Surrogate-model predictions

{"compound": "rutile titanium(IV) oxide", "system": "vacancy-copper pair (Va_Ti–Cu_i)", "method": "ML-DFT-HSE06", "remark": "shallow levels aren't counted", "transition level above valence band (+1/-1) [eV]": 1.05}